Surrogate-model predictions

ML-predicted r2SCAN+rVV10 predicts that hexagonal Be(0001) on a trigonal Pr2O2S(01-11) substrate (remark: this method failed a lab check: work of separation) has an interface separation energy of 1.16 J m⁻².
ML-predicted r2SCAN+rVV10 predicts that α-Pt2Si(101) on a hexagonal NiSb(10-11) substrate has an interface separation energy of 2.44 J m⁻².
ML-predicted r2SCAN+rVV10 gives Cmcm YGe(001) on I-42m Ag2BaGeS4(100) (remark: this method failed a lab check: work of separation) an interface separation energy of 1.1 J m⁻².
ML-predicted r2SCAN+rVV10 gives C2/m TiO(201) on P4/mmm NbIr(100) an interface separation energy of 3.73 J m⁻².
ML-predicted r2SCAN+rVV10 gives hexagonal TaS2(0001) on a tetragonal Ta5Si3(110) substrate an interface separation energy of 2.4 J m⁻².
ML-predicted r2SCAN+rVV10 gives R-3 MnTiO3(0001) on P63/mmc Li3As(10-10) an interface separation energy of 1.24 J m⁻².
ML-predicted r2SCAN+rVV10 gives η′-Cu6Sn5(100) on a tetragonal AlInP2(112) [zincblende (110)] substrate (remark: this method failed a lab check: work of separation) an interface separation energy of 1.19 J m⁻².
ML-predicted r2SCAN+rVV10 predicts that hexagonal Ta2GaC(0001) on a cubic HoTl(110) substrate has an interface separation energy of 3.25 J m⁻².